{"formula": "BiNi2ScO6", "sg": "R3, rhombohedral", "xc": "ML-r2SCAN+U and HSE06", "static dielectric constant": 13.1}
{"formula": "NaLi3La4Co2O13", "sg": "P63/mmc", "xc": "ML-r2SCAN and HSE06", "static dielectric constant": 24.2}
{"formula": "Ag2AlBS4", "sg": "I-4, tetragonal", "xc": "ML-HSEsol", "static dielectric constant": 7.9}
{"formula": "Cs6Cu15Mo3O20", "sg": "Cmmm, orthorhombic", "xc": "ML-r2SCAN+U, with HSE06's ε∞", "static dielectric constant": 7.4}
{"formula": "BaIn2P2", "sg": "P2/m", "xc": "ML-r2SCAN and r2SCAN+rVV10", "static dielectric constant": 17.9}
{"formula": "BaLaAgSe3", "sg": "Cmcm, orthorhombic", "xc": "ML-r2SCAN and r2SCAN+rVV10", "static dielectric constant": 14.8}
{"formula": "Ca3W2O9", "sg": "P2_1/m, monoclinic", "xc": "ML-HSE06", "static dielectric constant": 38.6}
{"formula": "ZnPtTeO6", "sg": "P-31c, trigonal", "xc": "ML-r2SCAN and HSE06", "static dielectric constant": 11.2}
{"formula": "Sr2Pd3O8", "sg": "P-1, triclinic", "xc": "ML-r2SCAN+U and HSE06", "static dielectric constant": 10.2}
{"formula": "CuCd2AlTe4", "sg": "I-4, tetragonal", "xc": "ML-HSEsol", "static dielectric constant": 9.8}
{"formula": "Mg4Se3S", "sg": "Pm-3m, cubic", "xc": "ML-HSE06", "static dielectric constant": 18.8}
{"formula": "calcium metaniobate (CaNb2O6)", "sg": "C2/m, monoclinic", "xc": "ML-r2SCAN", "static dielectric constant": 14.4}
{"formula": "SrBe2N2", "sg": "I4/mcm, tetragonal", "xc": "ML-r2SCAN", "static dielectric constant": 12.2}
{"formula": "MnV2SbO8", "sg": "P-1", "xc": "ML-r2SCAN+U and HSE06", "static dielectric constant": 16.3}
{"formula": "strontium titanate (SrTiO3)", "sg": "P6_3/mmc, hexagonal", "xc": "ML-r2SCAN and HSE06", "static dielectric constant": 117}
{"formula": "K2Pb(NH2)6", "sg": "R-3, rhombohedral", "xc": "ML-r2SCAN", "static dielectric constant": 7.0}
{"formula": "TlNaNdPtO5", "sg": "P3121", "xc": "ML-r2SCAN", "static dielectric constant": 17.3}
{"formula": "lithium thioantimonate (Li3SbS4)", "sg": "Pmn2_1, orthorhombic", "xc": "ML-r2SCANh", "static dielectric constant": 6.44}
{"formula": "Ba10GeB6PdSe18O5", "sg": "P-1, triclinic", "xc": "ML-r2SCAN", "static dielectric constant": 11.3}
{"formula": "C3H7CoNO7", "sg": "P212121", "xc": "ML-r2SCAN+U and HSE06", "static dielectric constant": 4.71}
{"formula": "YV3O9", "sg": "C2/c, monoclinic", "xc": "ML-r2SCAN", "static dielectric constant": 8.4}
{"formula": "silver aluminum sulfide (AgAlS2)", "sg": "I-42d, tetragonal", "xc": "ML-r2SCANh", "static dielectric constant": 7.3}
{"formula": "Ca2MgO3", "sg": "C2/c, monoclinic", "xc": "ML-r2SCAN", "static dielectric constant": 16.2}
{"formula": "Sr2Mg(SeO3)2Cl2", "sg": "P2_1/c, monoclinic", "xc": "ML-r2SCAN+U and HSE06", "static dielectric constant": 9.0}
{"formula": "barium thioaluminate (BaAl2S4)", "sg": "Cc, monoclinic", "xc": "ML-r2SCANh", "static dielectric constant": 9.5}
{"formula": "YNbTeO6", "sg": "P-42_1m, tetragonal", "xc": "ML-r2SCAN", "static dielectric constant": 32.9}
{"formula": "As4Se3S3", "sg": "I-4c2", "xc": "ML-r2SCAN and r2SCAN+rVV10", "static dielectric constant": 76}
{"formula": "Gd3InO6", "sg": "P-1, triclinic", "xc": "ML-r2SCAN+U, with HSE06's ε∞", "static dielectric constant": 14.8}
{"formula": "SnF3", "sg": "R-3", "xc": "ML-r2SCAN", "static dielectric constant": 10.5}
{"formula": "GdTm15O24", "sg": "C2, monoclinic", "xc": "ML-r2SCAN and HSE06", "static dielectric constant": 12.4}
{"formula": "RaCa5S6", "sg": "C2/m", "xc": "ML-r2SCAN", "static dielectric constant": 12.8}
{"formula": "Sr2Cu6NiWO14", "sg": "Cm, monoclinic", "xc": "ML-r2SCAN+U, with HSE06's ε∞", "static dielectric constant": 13.7}